Estimated by a model fitted to DFT

{"compound": "hexagonal Ti5Si3(10-11)/cubic Rh2P(110) interface", "method": "ML-r2SCAN+rVV10", "work of separation W_sep [J/m2]": 3.91}
{"compound": "trigonal SiO2(10-10)/cubic Ar(110) interface", "method": "ML-r2SCAN+rVV10", "work of separation W_sep [J/m2]": 0.15}
{"compound": "orthorhombic PtGe2(101)/tetragonal AgLaOS(001) interface", "method": "ML-r2SCAN+rVV10", "remark": "this method failed a lab check: work of separation", "work of separation W_sep [J/m2]": 1.5}
{"compound": "orthorhombic Zr3AlN(001)/cubic TbMg(100) interface", "method": "ML-r2SCAN+rVV10", "work of separation W_sep [J/m2]": 2.54}